Task: estimate the ML-r2SCAN+rVV10 result for the (100) surface plane of cubic La4Al3Bi12Pb3 (space group Ia-3d).
Answer: work function 3.98 eV

Q: What does ML-r2SCAN on a learned potential's paths give for v_Ge migration in orthorhombic tantalum digermanide (space group Fddd) (path: the easiest)?
A: The migration barrier Em is 0.31 eV.

Task: estimate the ML-r2SCAN+rVV10 result for monoclinic Ba2CaP2 (space group P21/c).
Answer: hole mass 3.4 m₀

Q: What does ML-r2SCAN with HSE06's shift give for amorphous 50SrO·32SiO2·18ZrO2 (remark: a learned potential made the glass; this method failed a lab check)?
A: The estimated optical band gap (Tauc) is 5.57 eV.

Task: estimate the ML-r2SCAN+rVV10 result for I4/mcm CuAl2(110) on Fd-3m MgRh2O4(110) (remark: this method failed a lab check).
Answer: separation work 4.40 J m⁻²

Task: estimate the ML-r2SCAN with HSE06's shift result for amorphous Si89W11 oxide (remark: a learned potential made the glass; this method failed a lab check).
Answer: estimated optical band gap (Tauc) 5.17 eV

Task: estimate the ML-DFT-HSE06 result for the (10-1) surface plane of monoclinic C6H8N2O (space group P21/c) (from the bulk band edges).
Answer: ionisation energy 5.80 eV

Q: What does ML-DFT-r2SCAN give for dilute-limit Sb incorporation in cubic elemental manganese (space group I-43m)?
A: The enthalpy of solution from the pure element is -0.29 eV.

Q: What does ML-DFT-PBEsol give for TiTa2VC2 (space group P3m1)?
A: The E_form is -0.64 eV/atom.

Task: estimate the ML-r2SCAN+rVV10 result for amorphous Si0.88Ca0.12O1.462N0.279 (remark: a learned potential made the glass).
Answer: energy of formation -2.66 eV/atom

Task: estimate the ML-r2SCAN+rVV10 result for amorphous Hf0.71Si0.15Ca0.14O1.376N0.323 (remark: a learned potential made the glass).
Answer: energy of formation -3.17 eV/atom

Task: estimate the ML-r2SCAN+rVV10 with HSE06 band edges result for a S antisite on the Sb site (S_Sb) in monoclinic antimony(III) sulfide (space group C2/m) (remark: further charges may be stable).
Answer: (+1/0) donor level above the valence band 0.59 eV